Y27La6As25H9N11 in Cm, monoclinic | ML-r2SCAN meta-GGA | r2SCAN gap without the coupling 0.38 eV
PdBiAgS3 in P2_12_12_1, orthorhombic | ML-r2SCAN meta-GGA | r2SCAN gap without the coupling 0.78 eV
Sr3GeSe4 in P4/mmm, tetragonal | ML-r2SCAN meta-GGA | r2SCAN gap without the coupling 1.29 eV
ZnTlP3O9 in Pbcm, orthorhombic | ML-r2SCAN meta-GGA | r2SCAN gap without the coupling 4.90 eV
ordered Rb0.5Na0.5MgP in P4mm, tetragonal | ML-r2SCAN meta-GGA | r2SCAN gap without the coupling 1.87 eV
Sr3Ge2La6O16 in C2 | ML-r2SCAN meta-GGA | r2SCAN gap without the coupling 4.15 eV
Ca6TeO5 in C2/m, monoclinic | ML-r2SCAN meta-GGA | r2SCAN gap without the coupling 2.63 eV
C3H10Br9NaO5 in Pc, monoclinic | ML-r2SCAN meta-GGA | r2SCAN gap without the coupling 2.68 eV
K3MoH8 in P2/c | ML-r2SCAN meta-GGA | r2SCAN gap without the coupling 1.43 eV
RbCsAgBi in P21/m | ML-r2SCAN meta-GGA | r2SCAN gap without the coupling 1.25 eV
Ge2In2S5 in P-3m1, trigonal | ML-r2SCAN meta-GGA | r2SCAN gap without the coupling 0.60 eV
Ga2Te2S in Cc | ML-r2SCAN meta-GGA | r2SCAN gap without the coupling 1.59 eV
BeMgTe2 in P3m1, trigonal | ML-r2SCAN meta-GGA | r2SCAN gap without the coupling 2.36 eV
Ge12H14N2O6Se in C2/c, monoclinic | ML-r2SCAN meta-GGA | r2SCAN gap without the coupling 2.70 eV
Cs3N2F9 in P321 | ML-r2SCAN meta-GGA | r2SCAN gap without the coupling 4.72 eV
Si5H3AgN6 in P21/c | ML-r2SCAN meta-GGA | r2SCAN gap without the coupling 3.50 eV